A fitted model's guesses for known or invented materials (not first-principles results)

Compound & Symmetry & Functional & Hole mass [m_e] \\
\hline
Si$_{18}$H$_{26}$C$_{5}$N$_{4}$O$_{4}$ & P$\bar{1}$, #2 & ML-r2SCAN+rVV10 & 7.9 \\
Rb3TlAg2Sb2 & P63mc & ML-r2SCAN+rVV10 & 0.59 \\
Zn$_{2}$Mg$_{2}$MnF$_{10}$ & R32, #155 & ML-r2SCAN+U & 17.7 \\
Rb$_{2}$ZnHfSe$_{4}$ & Fddd, #70 & ML-r2SCAN+rVV10 & 1.39 \\
BaSr$_{2}$Sn$_{2}$O$_{7}$ & I4/mmm, #139 & ML-r2SCAN meta-GGA & 2.43 \\
C12H10N4O6 & C2/c & ML-r2SCAN+rVV10 & 7.1 \\
C$_{10}$H$_{8}$F$_{3}$LiN$_{4}$O & P$\bar{1}$, #2 & ML-r2SCAN+rVV10 & 11.1 \\
CrCo$_{2}$BP$_{4}$O$_{16}$ & C2, #5 & ML-r2SCAN+U & 11.5 \\
Rb$_{4}$KTl$_{3}$Cl$_{8}$ & R$\bar{3}$m, #166 & ML-r2SCAN+rVV10 & 5.0 \\
MnV$_{2}$O$_{7}$ & P6$_{3}$/m, #176 & ML-r2SCAN+U & 8.6 \\
LuBi$_{3}$O$_{6}$ & P1, #1 & ML-r2SCAN+U & 3.15 \\
Sr2CoNpO6 & Fm-3m & ML-r2SCAN+U & 3.5 \\
La$_{4}$GdO$_{7}$ & Cm, #8 & ML-r2SCAN meta-GGA & 3.6 \\
C$_{2}$H$_{3}$BF$_{4}$CuN & P2$_{1}$/c, #14 & ML-r2SCAN+rVV10 & 9.1 \\
Y$_{3}$Si$_{5}$ON$_{9}$ & Pbcm, #57 & ML-r2SCAN meta-GGA & 1.57 \\
Li$_{6}$NiF$_{8}$ & I4/mmm, #139 & ML-r2SCAN meta-GGA & 10.5 \\